Predictions of a model fitted to DFT (not simulated directly)

[ML-r²SCAN+U] As2CrO8Rb [C2/m, No. 12]: minimum lattice thermal conductivity = 0.96 W/(m K)
[ML-HSE06] AgCaO4V [I-4, No. 82]: refractive index = 1.82
[ML-r2SCAN] AuCr6GaP6Ti [P4/mmm, No. 123]: log moment slope with log volume = 1.59
[ML-r2SCAN] Ca2Ga [Pnma, No. 62]: elastic constant (C13) = 19 GPa
[ML-r2SCAN] As3Hf4Sn [P-3m1, No. 164]: formation energy with spin-orbit coupling = -0.94 eV/atom
[ML-r2SCAN] B6BiO18Sr6Tl [R-3, No. 148]: total infrared intensity = 24770 km/mol
[ML-r2SCAN] Co7Fe14NiPt14Y2 [Ima2, No. 46]: states at the Fermi level = 0.559 per eV per atom
[ML-r²SCAN+rVV10] Na(110)/Al-terminated Nb2AlC(0001) interface: spacing = 2.67 Å